These calculated values have been blurred a little, so none is exact.

We consider Br migration by the interstitial mechanism in SiGe (F-43m, ordered zinc-blende, charge +1) (remark: At the highest saddle the closed shell isn't the lowest electronic state), for which the approximate DFT (r2SCAN) 3D migration barrier is 1.63 eV.
Within approximate hybrid DFT (HSE06), the 3D migration barrier for Cu migration by the interstitial mechanism in Al2O3 (R-3c, corundum, charge +2, unpaired electrons: 1) comes to about 1.97 eV.
The predicted 3D migration barrier for migration of the calcium interstitial in zinc-blende BAs (q=+2), using approximate hybrid DFT (HSE06), is 2.32 eV.
The 3D migration barrier obtained with approximate hybrid DFT (HSE06) for migration of the carbon interstitial in orthorhombic Si2N2O (q=0) (remark: At the highest saddle the closed shell isn't the lowest electronic state) is about 3.58 eV.
The approximate hybrid DFT (HSE06) prediction for the 3D migration barrier of migration of the tin interstitial in rhombohedral LaAlO3 (q=0) (remark: r2SCAN's barrier changed by -0.60 eV from the smaller supercell to the larger, so it may not be converged in the cell's size) is 1.76 eV.
In the case of N migration by the vacancy mechanism in Al2O3 (C2/m, θ-phase, on O's site, paired with a vacancy of O, charge -1) (remark: At the highest saddle the closed shell isn't the lowest electronic state), the migration barrier height along [0 1 0] from approximate hybrid DFT (HSE06) is 4.66 eV.
In approximate DFT (r2SCAN), the 3D migration barrier associated with Mo migration by the interstitial mechanism in GaAs (F-43m, zinc-blende, charge +2, unpaired electrons: 2) (remark: If the spin changes on the way, to 4 unpaired electrons, the barrier in r2SCAN could be as low as 1.17 eV; If the spin changes on the way, to 4 unpaired electrons, the barrier in HSE06 could be as low as 1.20 eV) is about 1.70 eV.
When diffusion of silicon-site tellurium via silicon vacancies in 3C-SiC (q=+1, unpaired electrons: 1) is treated with approximate DFT (r2SCAN), the 3D migration barrier is about 5.39 eV.
If approximate DFT (r2SCAN) is used for migration of the phosphorus interstitial in corundum Al2O3 (q=-1), the resulting 3D migration barrier is 0.79 eV.
Going by approximate DFT (r2SCAN), the 3D migration barrier for diffusion of oxygen-site sulfur via oxygen vacancies in tetragonal SrTiO3 (q=+2) should be 0.83 eV.
With exchange and correlation described by approximate DFT (r2SCAN), the 3D migration barrier for Al migration by the vacancy mechanism in GaAs (F-43m, zinc-blende, on Ga's site, paired with a vacancy of Ga, charge -3) is 1.64 eV.
For migration of the sulfur interstitial in orthorhombic YF3 (q=-2), approximate hybrid DFT (HSE06) gives the (1 0 0) in-plane migration barrier as 1.24 eV.
The approximate DFT (r2SCAN) number for the (0 0 1) in-plane migration barrier of Sn migration by the vacancy mechanism in SiC (P63mc, 4H, on Si's site, paired with a vacancy of Si, charge 0, unpaired electrons: 2) is about 6.42 eV.
Checked the approximate hybrid DFT (HSE06) (0 0 1) in-plane migration barrier for migration of the silver interstitial in 4H-SiC (q=+1) and got about 0.6 eV.
The approximate hybrid DFT (HSE06) migration barrier height along [0 1 0] for Li migration by the interstitial mechanism in YF3 (Pnma, orthorhombic, charge +1) is 1.13 eV.
Approximate DFT (r2SCAN) migration barrier height along [0 0 1] for S migration by the vacancy mechanism in GeO2 (P3121, α-quartz, on O's site, paired with a vacancy of O, charge 0) (remark: The program warned of excitonic_instability at the lowest form or on the highest hop, so an electronic state may not be the lowest; At the highest saddle the closed shell isn't the lowest electronic state): about 3.1 eV.
Using approximate hybrid DFT (HSE06), we find that the (0 0 1) in-plane migration barrier for migration of the ruthenium interstitial in hexagonal BN (q=+1, unpaired electrons: 1) (remark: If the spin changes on the way, to 3 unpaired electrons, the barrier in r2SCAN could be as low as 1.15 eV; If the spin changes on the way, to 3 unpaired electrons, the barrier in HSE06 could be as low as 1.23 eV) is about 1.33 eV.
